Machine-learning estimates, not calculations

Crystal, Theory, Remark, Work of separation per unit area [J/m2]
I41/amd Sn(110) on Pm-3m ScF3(100), estimated r2SCAN+rVV10, this method failed a lab check: work of separation, 0.44
KN3 (112)/ZnSe (100) stack, estimated r2SCAN+rVV10, -, 0.54
LuRh2 (110)/LaCuO3 (10-14) stack, estimated r2SCAN+rVV10, -, 3.99
Mg (0001)/AgLaOS (001) stack, estimated r2SCAN+rVV10, this method failed a lab check: work of separation, 1.8
cubic C (111)/YPtSb (110) stack, estimated r2SCAN+rVV10, -, 3.32
I41/amd WB(001) on Fm-3m Cs2PtCl6(100), estimated r2SCAN+rVV10, this method failed a lab check: work of separation, 0.23
Ni (110)/Ir4Si5 (10-1) stack, estimated r2SCAN+rVV10, -, 3.82
Rh (100)/Nd2O2S (0001) stack, estimated r2SCAN+rVV10, this method failed a lab check: work of separation, 1.8